VB(010) on top of MgGeP₂(110) / ML-r2SCAN+rVV10 with HSE06 band edges (remark: this method failed a lab check) / electron Schottky barrier: 1.00 eV
Ca3 Mg1 O4 (#123), Al incorporated on the Mg sublattice (Al_Mg) / ML-hybrid DFT (HSE06) (remark: further charges may be stable) / (+/0) level relative to the valence band maximum: 5.08 eV
amorphous Si75La25 oxynitride with 23% N / an ML model of a learned potential / mass density (ρ): 3.63 g cm⁻³
In₀.₂₁Te₀.₁₉Se₀.₆ glass / ML-r2SCAN+rVV10 (remark: a learned potential made the glass) / mass density (ρ): 5.28 g cm⁻³
B6 Ir9 La2 (#38) / ML-DFT (r2SCAN) / modulus of rigidity: 127 GPa
SnSe₂ (tin diselenide) (#164), Mn incorporated on the Sn sublattice (Mn_Sn) / ML-r2SCAN+rVV10 with HSE06 band edges (remark: further charges may be stable) / (0/-) level relative to the valence band maximum: 1.09 eV
(H₃O)NO₃ (nitric acid monohydrate) (#148), at 300 K / ML-DFT (r2SCAN) / monoisotopic lattice thermal conductivity: 1.53 W/m·K
Gd1 Mn1 O6 Sb1 (#155) / ML-DFT (r2SCAN) / bulk modulus: 165 GPa
Ga₀.₁₆Si₀.₁₄Te₀.₅₁Se₀.₁₉ glass / ML-r2SCAN+D3 (remark: a learned potential made the glass) / predicted band gap (tail states excluded): 1.25 eV
Ge₀.₂₃Sb₀.₀₄Se₀.₇₃ glass / ML-r2SCAN with HSE06's shift (remark: a learned potential made the glass; this method failed a lab check) / predicted Tauc band gap: 1.70 eV
a-SiO₂/a-HfO₂ heterostructure with a ternary oxide interlayer of 75 cation% Te and 25 cation% P / ML-DFT (r2SCAN) (remark: a learned potential made the glass; this method failed a lab check; the HfO2 is largely crystalline) / threshold voltage shift ΔV_th: -0.915 V
MoN/6H-SiC(000-1) Schottky contact / ML-r2SCAN with HSE06 band edges (remark: this method failed a lab check) / electron Schottky barrier: 1.35 eV
PbHfO₃/KTaO₃ heterojunction on BaSnO₃(001) / an ML model of a dielectric-dependent hybrid+SOC (remark: this method failed a lab check) / conduction band offset of the second layer with respect to the first layer: -0.53 eV
a-Ge–Si–As–Te–Se (17 at.% Ge, 10 at.% Si, 11 at.% As, 55 at.% Te and 7 at.% Se) / ML-r2SCAN+D3 (remark: a learned potential made the glass) / formation energy per atom: 0.03 eV/atom
Al₀.₁₅Ge₀.₄₇Te₀.₀₈Se₀.₃ glass / ML-r2SCAN with HSE06's shift (remark: a learned potential made the glass; this method failed a lab check) / predicted Tauc band gap: 0.89 eV
amorphous Al72Mg23Si5 oxide / ML-hybrid DFT (HSE06) (remark: a learned potential made the glass) / predicted gap with tail states: 5.02 eV